Fe66Ti22Zr12 metallic glass (at.%); ML-r2SCAN meta-GGA (remark: a learned potential made the glass; the modulus is about 15% above a fully relaxed glass's); E: 114 GPa